Properties predicted by machine learning for materials that may not exist (not first-principles results):

We ran ML-r2SCAN on Yb2In4Pt12Au3 (P4/mmm) and found that its interband ε2 at 2 eV is 23.0. When orthorhombic CH₆N₂O₃ (Pbcn, orthorhombic) is calculated with ML-GW (G₀W₀@r²SCAN), the predicted band gap with SOC is 8.47 eV. We ran ML-r2SCAN on orthorhombic Y₂MgCu (Pnma, orthorhombic) and found that its interband ε2 at 0.5 eV is 73. We ran ML-r2SCAN on rhombohedral Y₃Mg₂In₇ (R3̄m, rhombohedral) and found that its C13 is 38 GPa. When a monoclinic Ca₂Nb₂O₇(1 1 1̄) slab (C2/m, monoclinic) is calculated with ML-r2SCAN, the energy of filled surface states above the top of the valence band is 0.65 eV. When cubic Ti₆NiGa (Pm3̄, cubic) is calculated with ML-r2SCAN, the B/G is 2.26. We ran ML-r2SCAN on tetragonal MgGeMo₃Pd₇Pt₅ (P4/mmm, tetragonal) and found that its interband ε2 at 1.25 eV is 45.8. We ran ML-r2SCAN on orthorhombic Dy₃TlSe₆ (Cmc2₁, orthorhombic) and found that its vibrational free energy F_vib at T = 50 K is 21.0 meV per atom. We ran ML-r2SCAN on orthorhombic La₂RhAu (Amm2, orthorhombic) and found that its interband ε2 at 1 eV is 24.3. We ran ML-r²SCAN+rVV10 on monoclinic KSbO₂ (C2/c, monoclinic) and found that its θD (from mean phonon frequency) is 502 K. When orthorhombic YSi₃ (Cmcm, orthorhombic) is calculated with ML-r2SCAN, the ρ × λ (best axis) is 10.6 ×10⁻¹⁶ Ω m². When orthorhombic InCrSe₃ (Cmc2₁, orthorhombic) is calculated with ML-r²SCAN+rVV10, the mean atomic volume is 24.1 Å³ per atom. When MgVO4 (C2/c) is calculated with ML-r2SCAN, the largest local moment is 0.56 Bohr magnetons. When orthorhombic MgAl₃Cr₃TeS₉ (Cmc2₁, orthorhombic) is calculated with ML-r²SCAN+rVV10, the predicted slope of the minimum direct gap vs. ln(V/V0) is -0.33 eV. We ran ML-r2SCAN on orthorhombic ordered TaW₂.₅Mo₀.₅ (Pbam, orthorhombic) and found that its volume dependence of the magnetic moment, ∂ln m/∂ln V is 7.27. When trigonal FrSrScF₆ (P312, trigonal) is calculated with ML-r2SCAN, the electron effective mass along c is 0.60 mₑ. We ran ML-r2SCAN on orthorhombic W₃B₄ (Immm, orthorhombic) and found that its rms Fermi velocity ⟨v_F²⟩^(1/2) is 6.72 ×10⁵ m/s. When a hexagonal beryllium oxide (112̄0)/tetragonal hafnium oxide (100) junction, lattice match 3 is calculated with ML-r²SCAN+rVV10 with HSE06 band edges, the conduction band offset ΔEc (positive if lower in HfO₂) is 2.91 eV. When amorphous Si75Pt25 oxide is calculated with ML-r²SCAN+rVV10 (remark: a learned potential made the glass), the average distance between bonded atoms is 1.724 Å. We ran ML-r²SCAN+rVV10 with HSE06 band edges on P63/mmc GaSe(0001) on Cmc21 Rb2S3(100) and found that its conduction band offset ΔEc (positive if lower in Rb₂S₃) is -0.67 eV. When triclinic C₁₈H₁₄MnS₈O₄ (P1̄, triclinic) is calculated with ML-r²SCAN+rVV10, the predicted dE_g/d ln V is 0.71 eV. When hexagonal Ba₄Mg₃Al₅ (P6₃/mmc, hexagonal) is calculated with ML-r2SCAN, the E_coh with spin-orbit coupling is 2.78 eV per atom. We ran ML-r²SCAN+U on hexagonal Ca₅Fe₃O₁₂Cl (P6₃, hexagonal) and found that its vibrational free energy F_vib at T = 50 K is 61.7 meV per atom. When orthorhombic Sr₃TeO₄Br₂ (Amm2, orthorhombic) is calculated with ML-r²SCAN + SOC, the r2SCAN+SOC band gap is 3.97 eV. We ran ML-r²SCAN+U shifted to the HSE06 gap on Li6Mg3CrGe2O12 (P1) and found that its direct absorption edge (α = 10 μm⁻¹) is 5.49 eV. When rhombohedral MnCr₂SO₆ (R3, rhombohedral) is calculated with ML-r²SCAN+U and HSE06, the maximum energy harvesting figure of merit is 3.31 GPa. When NbTeS (Pnma) is calculated with ML-r²SCAN+rVV10, the mass per unit volume is 6.08 g/cm3. We ran ML-r2SCAN on orthorhombic MgAu₃Al₂ (Cmmm, orthorhombic) and found that its interband ε2 at 3 eV is 5.74. When monoclinic Ca₂AlSi (P2₁/m, monoclinic) is calculated with ML-r2SCAN, the interband ε2 at 1 eV is 9.4. When Sr6P2NBr3 (C2/m) is calculated with ML-r²SCAN+rVV10 shifted to the HSE06 gap, the static index of refraction (electronic only) is 2.21. When cubic YbNiGa₄ (F4̄3m, cubic) is calculated with ML-r2SCAN, the real part of the dielectric constant at a wavelength of 633 nm is -0.5. We ran ML-r²SCAN+rVV10 on Cs2CaThSe4 (P-421m) and found that its energy offset of the second conduction band from the first is 0.25 eV.